Estimates, from a fitted model

ML-estimated thermal conductivity [W m⁻¹ K⁻¹]
CsAg₄Hg₂Br₉ 0.24
FeSiPt3 5.7
Mg₂Ge₀.₈₉Si₀.₁₁ 4.2
Eu₃Ba₃NaGe₆O₂₀ 2.6
TbNiAs 10
Pd(BrO₃)₂ 3.1
LaMnTe2O 1.5
cubic Ba₀.₉₂Ni₄Sn₆.₀₁Sb₅.₉₉ (Im3̄, No. 204) 17